Surrogate-model predictions

Calculations on Pd atom at an interstitial site, q = 0 in rhombohedral LaAlO3 with ML-predicted HSE06 yield a migration barrier of 1.14 eV.
Calculations on Ni_i in charge state +2 in Cu2O (cuprite) with ML-estimated r2SCAN yield an energy barrier for diffusion (excluding formation) of 0.5 eV.
Calculations on the +2 state of the Be interstitial in YF3 (orthorhombic) with surrogate HSE06 yield a diffusion barrier of 1.09 eV.
Calculations on migration of interstitial Mo in WSe2 (P63/mmc) (bulk 2H, charge +2) with ML-r2SCAN yield an energy barrier for diffusion (excluding formation) of 1.26 eV.
With ML-r2SCAN, we obtain for the As_O–V_O complex carrying total charge -1 in MgO (rock-salt) a migration enthalpy of 4.8 eV.
With ML-r2SCAN, we obtain for Cu hopping via vacancies in TaN (P-6m2) (WC-type, on N's site, paired with a vacancy of N) a migration energy of 4.69 eV.
With ML-predicted r2SCAN, we obtain for C(i) carrying total charge -2 in InP (F-43m) (zinc-blende) a long-range migration barrier of 1.26 eV.
Calculations on migration of interstitial Cr in BAs (F-43m) (zinc-blende, charge +1) with surrogate HSE06 yield a diffusion barrier of 1.91 eV.
With ML-predicted r2SCAN, we obtain for Pt atom at an interstitial site with charge +1 in ZrO2 (monoclinic) a migration barrier of 2.83 eV.
With ML-predicted HSE06, we obtain for mobile interstitial Zr carrying total charge +1 in Si (diamond-cubic) a kinetic barrier to long-range diffusion of 2.42 eV.
Calculations on mobile interstitial Pt with charge 0 in rhombohedral LiTaO3 with estimated r2SCAN yield an activation energy for migration of 0.99 eV.
With surrogate r2SCAN, we obtain for O migration by the vacancy mechanism in CoSi2 (Fm-3m) (fluorite-type, on Si's site, paired with a vacancy of Si) a diffusion barrier of 2.12 eV.
With surrogate r2SCAN, we obtain for Re migration by the interstitial mechanism in MoS2 (P63/mmc) (bulk 2H, charge +3) a long-range migration barrier of 1.33 eV.
With ML-r2SCAN, we obtain for Sn on the Si site paired with a Si vacancy in NiSi (orthorhombic) a migration barrier of 1.98 eV.
Calculations on interstitial Co diffusion in Al2O3 (R-3c) (corundum, charge +2) with ML-predicted HSE06 yield a kinetic barrier to long-range diffusion of 3.1 eV.
With estimated r2SCAN, we obtain for the +2 state of interstitially diffusing Pt in GeO2 (P42/mnm) (rutile) a hopping barrier for long-range diffusion of 1.21 eV.
Calculations on the Sc interstitial [+3] in C (diamond-cubic) with ML-predicted r2SCAN yield a diffusion barrier of 2.44 eV.
With ML-r2SCAN, we obtain for the +2 state of Ca on interstitial sites in CdTe (zinc-blende) a migration barrier of 0.92 eV.
With ML-estimated HSE06, we obtain for Re(Zn) diffusing via V(Zn) with charge -1 in ZnO (P63mc) (wurtzite) a diffusion barrier of 1.81 eV.
Calculations on C_Au with a neighbouring V_Au in fcc Au with ML-predicted r2SCAN yield a migration energy of 0.43 eV.
With surrogate HSE06, we obtain for Ag migration by the interstitial mechanism in GaN (P63mc) (wurtzite, charge +1) a migration enthalpy of 0.81 eV.
Calculations on interstitial W atoms in the +6 charge state in Y3Al5O12 (Ia-3d) (garnet) with surrogate r2SCAN yield a hopping barrier for long-range diffusion of 1.83 eV.
With ML-r2SCAN, we obtain for Ru atom at an interstitial site with charge +1 in bixbyite In2O3 a kinetic barrier to long-range diffusion of 1.29 eV.
With ML-HSE06, we obtain for interstitial As atoms in charge state +3 in ZnS (zinc-blende) a migration barrier of 1.37 eV.